## AlAsAu2CdMgS3 (Pca2_1)
ML-r2SCANh results
high-frequency relative permittivity: 6.3

## GaInLa2O6 (P1)
ML-r2SCAN results
electronic part of the relative permittivity at the r²SCAN level: 4.5

## AlCdInSe4 (I-4)
ML-r2SCAN results
electronic part of the relative permittivity at the r²SCAN level: 6.1

## MgN2Ti (R-3m)
ML-r2SCAN and HSE06 results
high-frequency relative permittivity: 9

## Cd2HgS3 (P-62m)
ML-r2SCAN and r2SCAN+rVV10 results
high-frequency relative permittivity: 6.5

## SrMoO4 (strontium molybdate) (I4_1/a)
ML-r2SCAN results
electronic part of the relative permittivity at the r²SCAN level: 3.5

## CaP (calcium monophosphide) (P-62m)
ML-r2SCAN results
high-frequency relative permittivity: 7.2

## TlHCl2 (Pmn21)
ML-r2SCANh results
high-frequency relative permittivity: 3.6

## CaLa2O4 (I-42d)
ML-r2SCANh results
high-frequency relative permittivity: 4.2

## AsGaS2Zn2 (Cmc2_1)
ML-r2SCAN results
high-frequency relative permittivity: 6.9

## Ge8STe7 (P-1)
ML-r2SCAN results
electronic part of the relative permittivity at the r²SCAN level: 23

## Al4Cd3GeAs4Se4 (C2)
ML-r2SCAN and r2SCAN+rVV10 results
high-frequency relative permittivity: 8

## Be3Cd3N12P2Zn3 (Pc)
ML-HSEsol results
high-frequency relative permittivity: 4.9

## KLa3S7Si (P6_3)
ML-HSE06 results
high-frequency relative permittivity: 5.5

## CaBeSi2C3 (P63/mmc)
ML-r2SCAN results
electronic part of the relative permittivity at the r²SCAN level: 7.9

## InBiTe3 (R3m)
ML-r2SCAN results
electronic part of the relative permittivity at the r²SCAN level: 19